crystal, functional, γ_int [J m⁻²]
RuSb contact on aluminum phosphide (110), ML-DFT-r2SCAN, 0.8
VPt contact on zinc telluride (110), ML-DFT-r2SCAN, 1.2
Y5Si3 on GaSb(110), ML-DFT-r2SCAN, -0.6
TiP on SiGe(001), ML-DFT-r2SCAN, 1.5
V2B3 on CdSe(10-10), ML-DFT-r2SCAN, 1.9
NbCrN contact on cadmium sulfide (0001), ML-DFT-r2SCAN, -0.5
Mo3Ge contact on InAlP2 (110), ML-DFT-r2SCAN, 1.3
LaRu2 on In2AsP(001), ML-DFT-r2SCAN, -1.6